Surrogate-model predictions

Nb₄O₅(100) on Tm(101̄1) | estimated r²SCAN+rVV10 | interfacial work of separation 3.67 J/m2
Im-3m Mo(100) on P63/mmc Na3As(0001) | estimated r²SCAN+rVV10 (remark: this method failed a lab check: work of separation) | interfacial work of separation 1.65 J/m2
Mo₅Si₃(110) on TaSi₂(0001) | estimated r²SCAN+rVV10 | interfacial work of separation 4.37 J/m2
TaO₂(110) on trigonal La₂O₃(0001) | estimated r²SCAN+rVV10 (remark: this method failed a lab check: work of separation) | interfacial work of separation 1.96 J/m2
TiGa₃(001) on Cu₃Ge(100) | estimated r²SCAN+rVV10 | interfacial work of separation 2.69 J/m2
GeS(001) on PbSb₂O₆(101̄2) | estimated r²SCAN+rVV10 | interfacial work of separation 0.9 J/m2
VB₂(101̄1) on AlGaN₂(010) [wurtzite (10-10)] | estimated r²SCAN+rVV10 (remark: this method failed a lab check: work of separation) | interfacial work of separation 1.69 J/m2
Ag(110) on Ca(100) | estimated r²SCAN+rVV10 | interfacial work of separation 1.76 J/m2
ScPd₃(111) on NiS(101̄1) | estimated r²SCAN+rVV10 | interfacial work of separation 2.51 J/m2
Ti₅Si₃(0001) on NbSb₂(101̄) | estimated r²SCAN+rVV10 | interfacial work of separation 2.34 J/m2
Pt(001) on CaTiO3(001) (orthorhombic perovskite structure) | estimated r²SCAN+rVV10 (remark: this method failed a lab check: a work of adhesion's change between two substrates) | interfacial work of separation 1.29 J/m2
R-3m KDyS2(0001) on Imma Ca3GeO(110) | estimated r²SCAN+rVV10 | interfacial work of separation 0.41 J/m2